Predictions of a model fitted to DFT for materials that may not exist (not calculations).

At the ML-PBEsol level, ordered Zr₀.₅Ti₀.₅N(100) in I4₁/amd shows a surface energy of 1.6 J/m2. According to ML-r2SCAN, Y₃Ti₃Al₄Ge₄(101̄2) in P3m1 has a surface energy of 1.4 J/m2. According to ML-r2SCAN, SrIn₂GeO₆(116) in I4₁/acd has a surface energy of 1.1 J/m2. At the ML-r2SCAN level, the (112) surface of AuMnS2 in I-42d shows a surface energy of 0.4 J/m2.